Surrogate-model predictions

compound	symmetry	system	functional	result
α-quartz SiO2	P3221	B on Si's site next to a vacancy of Si	surrogate HSE06 hybrid DFT	complex binding energy for neutral defects (positive if bound) 1.58 eV
gallium nitride (GaN)	-	nearest-neighbor W_{Ga}–Y_{Ga} pair	surrogate HSE06 hybrid DFT	complex binding energy for W_{Ga}^{1+} + Y_{Ga}^{0} → (W_{Ga}–Y_{Ga})^{1+} (positive if bound) 0.2 eV